Calculated results with some random noise added

Compound	Symmetry	System	Functional	Result
4H-SiC	-	nearest-neighbor pair of P replacing a Si atom and C on the Si site	approximate HSE06	complex binding energy for total charge +1 0.22 eV
monoclinic HfO2	-	Nb occupying one Hf site adjacent to Al occupying one Hf site	approximate HSE06	energy lowering upon pairing, Al_Hf(-1) + Nb_Hf(+1) → Al_Hf–Nb_Hf(0) 0.36 eV
wurtzite GaN	P63mc	P_N-P_N complex	approximate HSE06	binding energy (positive if they attract) (Fermi level at the valence band's top) 1.35 eV
c-Si	-	complex of Bi on the Si site and the Si vacancy	approximate HSE06	ε(0/-1) − E_V 0.6 eV
monoclinic ZrO2	-	Ca on Zr's site next to Cl on O's site	approximate HSE06	binding energy associated with Ca_Zr(-2) + Cl_O(+1) → Ca_Zr–Cl_O(-1) 0.75 eV
α-Al2O3	-	nearest-neighbour pair of N on the O sublattice and Y at a site normally held by Al	approximate HSE06	defect-pair binding energy for N_O(+1) + Y_Al(0) → N_O–Y_Al(+1) 0.68 eV